Estimates for ideal, clean interfaces

Ru(0001)/CdF2(110) (fluorite structure) interface
functional: estimated r2SCAN+rVV10
remark: this method failed a lab check: a work of adhesion's change between two substrates
interfacial work of separation: 1.4 J/m²